However they are worded, all statements below give machine-learned estimates of the named method's results, not calculations or measurements. Some random noise has been added.

Checked the ML-predicted r2SCAN meta-GGA segregation energy (final minus initial energy as the dopant leaves the semiconductor interior for the best interface site) for an interface between Mo<sub>3</sub>Ge and silicon(100) containing a single Sc interstitial (remark: an idealized interface) and got -3.1 eV.
The ML-predicted r²SCAN+rVV10 functional places the relaxed interfacial work of separation for an overlayer of iridium(111) on rutile-structured ruthenium dioxide (110) with S impurities at 1.0e15 cm⁻² at the buried interface (remark: this method has passed no lab check, and failed one on pairs that react) at 0.8 J/m^2.
ML-predicted r²SCAN+rVV10 puts the relaxed separation work (lower of the values for leaving the impurity on the film or on the substrate) for the interface between nickel(001) and Mg-terminated cubic perovskite-structured potassium magnesium fluoride (001) containing Cl at a dose of 8.9e14 cm^-2 (remark: this method failed a lab check: a work of adhesion's change between two substrates) at about 0.30 J/m^2.
ML-predicted r2SCAN meta-GGA predicts the interfacial work of separation (both surfaces relaxed, impurity retained by the one that binds it more strongly) for rock salt-structured sodium fluoride (001) covered first with N at a coverage of 0.56 ML and then with gallium(010) (remark: not checked against measurements) to be 0.41 J/m^2.
In the case of one Na atom in an interstitial position added to the Ga2V cluster in Si, the interstitial trapping energy (energy before capture minus energy after, neutral charge states throughout) from ML-predicted HSE06 hybrid DFT is 2.4 eV.
For rhodium(111) on wurtzite-structured zinc oxide (10-10) with 0.88 ML of B where the two meet (remark: not checked against measurements), the ML-predicted r2SCAN meta-GGA work of separation is 2.29 J/m^2.
Result for a defect pair of interstitial chromium and bromine at the oxygen position in rutile TiO2, ML-predicted HSE06 hybrid DFT level, pairing energy (> 0 is attractive) for neutral defects: -0.4 eV.
We report the ML-predicted HSE06 hybrid DFT association energy (neutral pair from neutral constituents, positive = bound) for a Mo substitutional paired with interstitial O in Si-I as 0.4 eV.
Estimated binding energy (neutral defects, isolated defects minus complex) for the complex formed by Ge replacing In and vanadium replacing In in cubic indium(III) oxide (ML-predicted HSE06 hybrid DFT): about -0.28 eV.
The table lists the ML-predicted HSE06 hybrid DFT sequential binding energy (energy with which the preformed neutral cluster holds one further neutral interstitial) for an interstitial O atom attached to a vacancy decorated with three Si on adjacent substitutional sites in diamond-cubic germanium (Fd-3m) as 3.3 eV.
The ML-predicted HSE06 hybrid DFT number for the pairing energy (neutral defects, energy cost of separating the pair) of a defect pair of interstitial H and P replacing F in CaF2 (Fm-3m, cubic) is 5.53 eV.
The ML-predicted HSE06 hybrid DFT number for the neutral-interstitial binding energy of a single Au interstitial added to a complex of one vacancy and one S on adjoining lattice sites in diamond-cubic Ge (Fd-3m) is 4.01 eV.
The table lists the ML-predicted HSE06 hybrid DFT association energy (isolated defects minus complex) for neutral pair from neutral constituents for the vacancy-Sr pair (V(O)–Sr(Zn)) in ZnO as 0.25 eV.
Here the film-substrate work of separation (including relaxation, with the impurity remaining on the surface where it is more stable) for the copper(001)/CrB-structured tantalum monoboride (111) junction incorporating 1.2e15 atoms/cm² of S (remark: this method has passed no lab check, and failed one on pairs that react) is given by ML-predicted r²SCAN+rVV10 as 1.7 J/m^2.
The table lists the ML-predicted r²SCAN+rVV10 work of separation after relaxation for vanadium(110)/bixbyite-structured yttrium oxide (110) with an amount of H equivalent to 0.75 ML between film and substrate (remark: this method failed a lab check: a work of adhesion's change between two substrates) as 1.15 J/m^2.
For the segregation energy (energy change on moving the dopant from inside the semiconductor to its most stable interface site) of C occupying one Si site where bismuth (arsenic type) meets silicon(100) (remark: an idealized interface), ML-predicted r2SCAN meta-GGA yields about 0.2 eV.
Note on a single B interstitial at the interface that silicon(100) forms with HfZn<sub>2</sub> (remark: an idealized interface): solute segregation energy (energy with the dopant at its preferred interface site less that with it in the semiconductor) with ML-predicted r2SCAN meta-GGA is -2.85 eV.
As for a film of silver(111) on paratellurite-structured tellurium dioxide (101) with 5.8e14 S atoms per square centimetre at the interface (remark: not checked against measurements), the work of separation with ML-predicted r2SCAN meta-GGA comes out at about 0.0 J/m^2.
